A fitted model's guesses (not first-principles results).

We ran ML-r2SCAN+rVV10 with HSE06 band edges on Pm-3m VTc(100) on Fm-3m NaF(100) (remark: this method failed a lab check) and found that its Schottky barrier Φn is 1.76 eV.

We ran ML-r2SCAN+rVV10 with HSE06 band edges on I4/mcm Ta2B(101) on P-3c1 Mg4Ta2O9(0001) (remark: this method failed a lab check) and found that its Schottky barrier Φn is 1.22 eV.

When orthorhombic Ag3Sn(001) on a rock-salt TbN(100) substrate is calculated with ML-r2SCAN+rVV10 with HSE06 band edges (remark: this method failed a lab check; 4f levels left out), the Schottky barrier Φn is -0.19 eV.

We ran ML-r2SCAN+rVV10 with HSE06 band edges on fcc Cu(110) on a SiO2(100) (P41212) substrate (remark: this method failed a lab check) and found that its Schottky barrier Φn is 3.59 eV.

When Fm-3m HfC(100) on P4/nmm Bi2OS2(001) is calculated with ML-r2SCAN+rVV10 with HSE06 band edges (remark: this method failed a lab check), the Schottky barrier Φn is -0.23 eV.

We ran ML-r2SCAN+rVV10 with HSE06 band edges on Fm-3m Ac(100) on Fm-3m NaCl(100), fit 2 (remark: this method failed a lab check) and found that its Schottky barrier Φn is 1.01 eV.

When Pm-3m ScPd3(110) on F-43m GaN(100) is calculated with ML-r2SCAN+rVV10 with HSE06 band edges (remark: this method failed a lab check), the Schottky barrier Φn is 1.11 eV.

When Fm-3m Ni(100) on Cc Cu2GeS3(010) is calculated with ML-r2SCAN+rVV10 with HSE06 band edges (remark: this method failed a lab check), the Schottky barrier Φn is 0.30 eV.

We ran ML-r2SCAN+rVV10 with HSE06 band edges on cubic TiN(100) on an orthorhombic Ag2GeO3(001) substrate (remark: this method failed a lab check) and found that its Schottky barrier Φn is 0.00 eV.

We ran ML-r2SCAN+rVV10 with HSE06 band edges on C2/m TaSb2(001) on Fm-3m Li3Sb(111) (remark: this method failed a lab check) and found that its Schottky barrier Φn is 0.67 eV.

We ran ML-r2SCAN+rVV10 with HSE06 band edges on tetragonal NbTe4(100) on a tetragonal SnO2(100) substrate, lattice match 2 (remark: this method failed a lab check) and found that its Schottky barrier Φn is -0.30 eV.

We ran ML-r2SCAN+rVV10 with HSE06 band edges on hexagonal Hf(0001) on a tetragonal CuAlS2(110) substrate, lattice match 2 (remark: this method failed a lab check) and found that its Schottky barrier Φn is 0.99 eV.

We ran ML-r2SCAN+rVV10 with HSE06 band edges on P63/mmc Ti(0001) on I-42d SiO2(101) (remark: this method failed a lab check) and found that its Schottky barrier Φn is 2.43 eV.

When tetragonal Co2B(101) on a rhombohedral Al2O3(0001) substrate, lattice match 2 is calculated with ML-r2SCAN+rVV10 with HSE06 band edges (remark: this method failed a lab check), the Schottky barrier Φn is 4.67 eV.

We ran ML-r2SCAN+rVV10 with HSE06 band edges on Pnma Pt3Ge2(100) on Pnma Ca2Ge(011) (remark: this method failed a lab check) and found that its Schottky barrier Φn is 0.69 eV.

When hexagonal Sm(0001) on a cubic CdSe(100) substrate is calculated with ML-r2SCAN+rVV10 with HSE06 band edges (remark: this method failed a lab check; 4f levels left out), the Schottky barrier Φn is -0.07 eV.

When tetragonal TiSb2(101) on an orthorhombic Sr2Sn(100) substrate is calculated with ML-r2SCAN+rVV10 with HSE06 band edges (remark: this method failed a lab check), the Schottky barrier Φn is 0.38 eV.

We ran ML-r2SCAN+rVV10 with HSE06 band edges on cubic LaMg2(110) on a tetragonal Zn3P2(001) substrate (remark: this method failed a lab check) and found that its Schottky barrier Φn is 0.68 eV.

When Im-3m Ta(110) on F-43m GaP(111)B is calculated with ML-r2SCAN+rVV10 with HSE06 band edges (remark: this method failed a lab check), the Schottky barrier Φn is 1.31 eV.

When fcc Rh(110) on an α-Li3N(10-10) substrate is calculated with ML-r2SCAN+rVV10 with HSE06 band edges (remark: this method failed a lab check), the Schottky barrier Φn is 0.34 eV.

When Fd-3m HfW2(100) on P-3m1 AgScSe2(0001) is calculated with ML-r2SCAN+rVV10 with HSE06 band edges (remark: this method failed a lab check), the Schottky barrier Φn is 0.20 eV.

We ran ML-r2SCAN+rVV10 with HSE06 band edges on tetragonal Ni3P(100) on a cubic ZnSe2(100) substrate, lattice match 2 (remark: this method failed a lab check) and found that its Schottky barrier Φn is 1.31 eV.

When cubic CoSi(100) on a cubic Bi4Si3O12(100) substrate is calculated with ML-r2SCAN+rVV10 with HSE06 band edges (remark: this method failed a lab check), the Schottky barrier Φn is 2.28 eV.

When hexagonal Co(0001) on a cubic Cu3TaS4(110) substrate is calculated with ML-r2SCAN+rVV10 with HSE06 band edges (remark: this method failed a lab check), the Schottky barrier Φn is 1.20 eV.